Surrogate-model predictions

{"compound": "orthorhombic Pd2B(010)/orthorhombic CaZrO3(100)", "method": "estimated r2SCAN+rVV10", "remark": "this method failed a lab check: work of separation", "work of separation [J m-2]": 1.26}
{"compound": "cubic ZrRh3(110)/monoclinic Nb2O5(100)", "method": "estimated r2SCAN+rVV10", "remark": "this method failed a lab check: work of separation", "work of separation [J m-2]": 2.13}
{"compound": "cubic TiIr3(100)/rhombohedral MoB2(10-14)", "method": "estimated r2SCAN+rVV10", "work of separation [J m-2]": 4.58}
{"compound": "hexagonal CdSe(10-10)/orthorhombic KCuO2(010)", "method": "estimated r2SCAN+rVV10", "work of separation [J m-2]": 0.2}
{"compound": "antifluorite Rh2P(111)/orthorhombic KAuO2(011)", "method": "estimated r2SCAN+rVV10", "remark": "this method failed a lab check: work of separation", "work of separation [J m-2]": 0.97}
{"compound": "Pbcn V2C(010) on Aea2 Si2CN4(100)", "method": "estimated r2SCAN+rVV10", "remark": "this method failed a lab check: work of separation", "work of separation [J m-2]": 2.59}
{"compound": "cubic LaPd3(111)/cubic TmAu(111)", "method": "estimated r2SCAN+rVV10", "work of separation [J m-2]": 2.46}
{"compound": "bcc Cr(100)/cubic ZrRu(100)", "method": "estimated r2SCAN+rVV10", "work of separation [J m-2]": 4.53}
{"compound": "hexagonal ZnO(0001)A/orthorhombic SrZnO2(001)", "method": "estimated r2SCAN+rVV10", "work of separation [J m-2]": 2.25}
{"compound": "cubic Cs2PtCl6(111)/hexagonal InN(0001)B", "method": "estimated r2SCAN+rVV10", "work of separation [J m-2]": 0.71}
{"compound": "P6/mmm LaZn5(0001) on Pm-3m TiIr3(100)", "method": "estimated r2SCAN+rVV10", "work of separation [J m-2]": 4.55}
{"compound": "P63/mmc Pm(0001) on P-31m InSiTe3(0001)", "method": "estimated r2SCAN+rVV10", "remark": "this method failed a lab check: work of separation", "work of separation [J m-2]": 1.95}
{"compound": "cubic RuAl(110)/cubic BaF2(111)", "method": "estimated r2SCAN+rVV10", "remark": "this method failed a lab check: work of separation", "work of separation [J m-2]": 0.59}
{"compound": "Pm-3m CsCl(100) on I-42d CuAlTe2(001)", "method": "estimated r2SCAN+rVV10", "work of separation [J m-2]": 0.94}
{"compound": "CsCl-type NdHg(100)/cubic LaRh2(100)", "method": "estimated r2SCAN+rVV10", "work of separation [J m-2]": 3.52}
{"compound": "orthorhombic LaOS(201)/rhombohedral KLaS2(10-14)", "method": "estimated r2SCAN+rVV10", "work of separation [J m-2]": 0.71}
{"compound": "Im-3m Fe(110) on Cmce P(010)", "method": "estimated r2SCAN+rVV10", "remark": "this method failed a lab check: work of separation", "work of separation [J m-2]": 3}
{"compound": "α-SnWO4(010)/pyroxene-type BiGaO3(001)", "method": "estimated r2SCAN+rVV10", "work of separation [J m-2]": 0.62}
{"compound": "rhombohedral LiRhO2(10-14)/tetragonal CaO2(001)", "method": "estimated r2SCAN+rVV10", "work of separation [J m-2]": 0.82}
{"compound": "P63/mmc Ta2AlC(0001) on I41/amd NbBO4(110)", "method": "estimated r2SCAN+rVV10", "remark": "this method failed a lab check: work of separation", "work of separation [J m-2]": 3.23}
{"compound": "cubic LaCd(100)/orthorhombic Ba3P4(010)", "method": "estimated r2SCAN+rVV10", "remark": "this method failed a lab check: work of separation", "work of separation [J m-2]": 1.27}
{"compound": "cubic K2Pt(111)/monoclinic La2Si2O7(001)", "method": "estimated r2SCAN+rVV10", "work of separation [J m-2]": 1.12}
{"compound": "I4/mmm WSi2(001) on P63/mmc AuSn(10-11)", "method": "estimated r2SCAN+rVV10", "work of separation [J m-2]": 2.23}
{"compound": "β-Ta2N(0001)/hexagonal TaB2(0001)", "method": "estimated r2SCAN+rVV10", "work of separation [J m-2]": 7.87}
{"compound": "fcc Ni(111)/monoclinic PbTi3O7(001)", "method": "estimated r2SCAN+rVV10", "remark": "this method failed a lab check: work of separation", "work of separation [J m-2]": 1.61}
{"compound": "tetragonal Zr2Ni(211)/1T-PdTe2(0001)", "method": "estimated r2SCAN+rVV10", "work of separation [J m-2]": 2.87}
{"compound": "tetragonal FeNi(101)/AlB2-type YSi2(10-11)", "method": "estimated r2SCAN+rVV10", "work of separation [J m-2]": 2.98}
{"compound": "orthorhombic Ru5Si3(110)/orthorhombic PtGe(101)", "method": "estimated r2SCAN+rVV10", "work of separation [J m-2]": 3.73}
{"compound": "orthorhombic FeB(210)/hexagonal WC(10-10)", "method": "estimated r2SCAN+rVV10", "work of separation [J m-2]": 4.03}
{"compound": "TaN-ended Ta2N(11−21)–Sr(111) interface", "method": "estimated r2SCAN+rVV10", "remark": "this method has passed no lab check, and failed one on pairs that react", "work of separation [J m-2]": 1.75}
{"compound": "Si2N2O(110)–CoAl(110) interface", "method": "estimated r2SCAN+rVV10", "remark": "this method failed its lab check", "work of separation [J m-2]": 1.91}
{"compound": "cubic ZrB12(100)/HfO2(001) (Pbca)", "method": "estimated r2SCAN+rVV10", "remark": "this method failed a lab check: work of separation", "work of separation [J m-2]": 2.44}